Estimates, from a fitted model

compound | ML-estimated band gap [eV]
Sb2H18C6IN 3.1
AsH5C4N2O3 3.5
I6Pt0.8Rb2Sn0.2 1.3
manganese copper lead sulfide MnCu2PbS4 1.1
HgS0.99Se0.01 1.6
ZrHg3Se2I0.12Br5.88 2.3
In0.12Yb1.88Se3 1.4
Ba0.2Cd0.8LaAgSe3 1.8
Ce2.82Tb0.18Ag0.81SnO7 2.7
In0.17Ga0.83N 2.7
strontium tin bismuth selenide Sr3Sn1.71Bi1.29Se8 1.2
K2Cd(SO3)2 5.3
LiCa2H5 3.9
sodium potassium selenide Na1.95K0.05Se 2.2
zirconium silver bismuth sulfide ZrAgBiS4 1.3
Cs4HgP2 1.4
PbMo0.99S0.01O3 0.8
EuGeAs2 0.9
SrAsK 1.0
Pr2ZrCr2Ag2S9 1.2
samarium vanadium iron oxide SmV2FeO8 1.9
ytterbium tungsten oxide Yb0.08W0.92O3 2.9
Tl6Ni(TeO5)2 2.4
orthorhombic barium strontium silicide Ba0.58Sr0.42Si2 (Pnma) 1.3
Ba0.09Sr1.91ZnWO6 3.7
yttrium scandium nickel sulfide Y1.84Sc0.16NiS4 1.3
BaLi2Sn0.01Ge0.99S4 3.6
Cs3SrTe3 2.6
Zr0.96Sn0.04O2 5.4
tetragonal BaV4Se3.6O5.4 (P4/n) 0.9
copper nickel oxide Cu1.98Ni0.02O 2.3
Rb2AgBr2I 3.3